Estimates from a network trained on simulations for known or invented materials (not simulated directly)

chalcopyrite BeGeAs<sub>2</sub>; ML-r2SCAN meta-GGA; ε<sub>∞</sub>: 11
F6 Fe2 Zn1 [P4<sub>2</sub>/mnm]; ML-r2SCAN+U and HSE06; ε<sub>∞</sub>: 2.3
BiAsO3 [P21212]; ML-r2SCAN meta-GGA; ε<sub>∞</sub>: 4.7
Ca1 La2 Mn1 O6 [R-3]; ML-HSE06, on the structure from r2SCAN+U; ε<sub>∞</sub>: 4.7
Si2Bi3Br3O10 [P3121]; ML-HSE06 hybrid DFT; ε<sub>∞</sub>: 4.0
C6 Ge1 V1 [P6<sub>3</sub>mc]; ML-r2SCAN meta-GGA; ε<sub>∞</sub>: 7.8
Ag2 Ce1 F8 O2 Sr1 [Pm]; ML-HSE06 hybrid DFT; ε<sub>∞</sub>: 3.2
Lu1 O4 Y1 [Cm]; ML-HSE06 hybrid DFT; ε<sub>∞</sub>: 3.7
F8 Ga2 Mg1 [C2/m]; ML-HSE06 hybrid DFT; ε<sub>∞</sub>: 2.1
Ba3(BO3)P [P63/mmc]; ML-r2SCAN meta-GGA; ε<sub>∞</sub>: 4.8
Mg2In2S5 [R3m]; ML-HSE06 hybrid DFT; ε<sub>∞</sub>: 5.2
rhombohedral Lu<sub>6</sub>UO<sub>12</sub>; ML-HSE06 hybrid DFT; ε<sub>∞</sub>: 4.0
bismuth phosphate [I4<sub>1</sub>/a]; ML-HSE06 hybrid DFT; ε<sub>∞</sub>: 4.2
H21C15BrO [C2]; ML-HSE06 hybrid DFT; ε<sub>∞</sub>: 2.6
F4 Ga1 Na1 [Cmcm]; ML-r2SCAN meta-GGA; ε<sub>∞</sub>: 2.0
Na2BiScS4 [P2/m]; ML-r2SCAN meta-GGA; optical dielectric constant calculated with r2SCAN: 6.6
As1 Cs1 F1 H3 O3 [P2<sub>1</sub>/c]; ML-HSE06 hybrid DFT; ε<sub>∞</sub>: 2.3
Ba2 Co1 Cu2 O2 Se2 [I4/mmm]; ML-HSE06 hybrid DFT; ε<sub>∞</sub>: 6.2
Ba3Sc2O5Te [P4/mmm]; ML-r2SCAN meta-GGA; ε<sub>∞</sub>: 4.9
Ca1 O6 Si1 Te1 [P312]; ML-r2SCAN meta-GGA; optical dielectric constant calculated with r2SCAN: 3.2
Sc2Cr3O12 [P-1]; ML-r2SCAN meta-GGA; optical dielectric constant calculated with r2SCAN: 3.8
Ba2 Fe1 Mn1 O4 [P3<sub>1</sub>21]; ML-r2SCAN meta-GGA; optical dielectric constant calculated with r2SCAN: 4.8
Al1 Ga1 Nd1 O6 Y1 [P1]; ML-HSE06 hybrid DFT; ε<sub>∞</sub>: 3.9
Lu2TePbO5 [Fdd2]; ML-r2SCAN meta-GGA; ε<sub>∞</sub>: 5.3